compound & space group & functional & effective hole mass [m_0] \\
\hline
monoclinic Si6H4TlN3O3 & P2_1/c & ML-r2SCAN+rVV10 & 2.8 \\